According to ML-r2SCAN meta-GGA, the InZrNCl(21-30) surface (P-3m1) has a work function Φ of 3.7 eV. At the ML-r2SCAN meta-GGA level, the (102) surface of CaTh(AsO4)2 (I-4m2) (from the bulk band edges) shows a valence band maximum below the vacuum level of 7.4 eV. According to ML-r2SCAN+rVV10, Pnma NiSi(001) on Cmcm YGe3(001) (remark: this method failed a lab check) has a work of separation W_sep of 2.3 J/m². At the ML-HSE06 hybrid DFT level, Ca2VZrO6 (P21/c) shows an estimated E_gap of 2.5 eV. According to ML-r2SCAN meta-GGA, Y2MnNi3Ge4 (P-4m2) has a Drude plasma frequency of 3.3 eV. According to ML-r2SCAN+rVV10 with HSE06 band edges, Pnnm RuSb2(010) on Pmn21 Cu2CdSiS4(010) has a hole barrier from RuSb2 into Cu2CdSiS4 of 0.6 eV. At the ML-r2SCAN meta-GGA level, K3TaO4 (Imm2) shows a high-frequency dielectric constant of 2.5. At the ML-r2SCAN+rVV10 with HSE06 band edges level, CaS(100) [Fm-3m] with a Li2S(111) [Fm-3m] overlayer shows a hole barrier from Li2S into CaS of -0.2 eV. At the ML-r2SCAN+U level, SrTb2NiO5 (P212121) (evaluated at temperature T = 300 K) shows a k_L (no isotope scattering) of 2.4 W m-1 K-1. According to ML-HSE06 hybrid DFT, Te substituting for Sb in GaSb (P63mc) (remark: further charges may be stable) has a charge-state transition level (0/+1) referenced to the VBM of 0.7 eV. At the ML-r2SCAN+U level, Mg2FeO3 (Immm) (evaluated at temperature T = 300 K) shows a k_L (no isotope scattering) of 22 W m-1 K-1. According to ML-r2SCAN meta-GGA, the (11-21) surface of Rh6Mo2FeBe3 (P-3m1) has a work function Φ of 4.6 eV. At the ML-HSE06 hybrid DFT level, a-Ga15Sb8Se57Te20 (remark: a learned potential made the glass) shows an estimated E_g excluding tail states of 1.5 eV. At the ML-r2SCAN+rVV10 level, ZrS3 monolayer contacted by Ru(0001) shows an energy per unit area to separate the interface into unrelaxed slabs of 3.0 J/m². At the ML-r2SCAN with HSE06's shift level, a-Hf0.69Si0.31OxNy (N/(N+O) = 0.5) (remark: a learned potential made the glass; this method failed a lab check) shows an estimated E_g (Tauc) of 3.6 eV. According to ML-r2SCAN+rVV10, Bi2MoO6(100) [Pca21] with an InSe(0001) [P-6m2] overlayer (remark: this method failed a lab check) has a work of separation W_sep of 0.3 J/m². At the ML-r2SCAN meta-GGA level, the BaRb2O2(010) surface (Immm) shows a surface formation energy of 0.3 J/m². According to ML-r2SCAN+rVV10, KZnAlAs2 (P3m1) has an incompressibility of 46 GPa. At the ML-r2SCAN meta-GGA level, Y3Ga12Co3Pd2 (Cmmm) shows an enthalpy of formation of -0.5 eV/atom. According to ML-r2SCAN+rVV10, GdIn2As6 (P21/c) (evaluated at temperature T = 300 K) has a k_L (no isotope scattering) of 1.9 W m-1 K-1. At the ML model of the study of a defect (r2SCAN, against HSE06's band edges, with one trapped carrier's self-interaction removed) level, K substituting for Mg in ordered MgSe0.5S0.5 (P-6m2) (remark: further charges may be stable) shows a formation energy of the defect with the Fermi level at mid-gap, under growth conditions that favour it of 1.1 eV. At the ML-r2SCAN+rVV10 level, the (110) surface of Rh (Im-3m) shows a surface formation energy of 2.9 J/m². At the ML-r2SCAN+rVV10 level, Mg2CdS3 (Fdd2) shows a direction-averaged phonon thermal conductivity of the isotopically pure crystal at 300 K from the Boltzmann transport equation with r2SCAN of 7 W m-1 K-1. According to ML-HSE06 + spin-orbit coupling, AlAs0.25P0.75/AlAs0.875Sb0.125 on GaAs(110) (remark: this method failed a lab check) has a hole barrier from AlAs0.25P0.75 into AlAs0.875Sb0.125 of -0.6 eV.